# Estimates from a network trained on simulations for known or invented materials (not calculations)

Crystal, Symmetry, System, Method, Remark, Result
SrZr4As6O24, R-3, -, ML-r2SCAN, -, electronic part of the relative permittivity (εel) 3.06
Li6Mg6GaAlP8, I-4m2, "P vacancy, in the growth that favours it most", ML-r2SCAN+rVV10 with HSE06 band edges, further charges may be stable, formation energy with the Fermi level at midgap 1.96 eV
GaBeSbTe, R3m, -, ML-r2SCANh, -, electronic part of the relative permittivity (εel) 9.7
HfMgGd2O6, P21/c, -, ML-r2SCAN, -, electron effective mass m* 10.3 m_e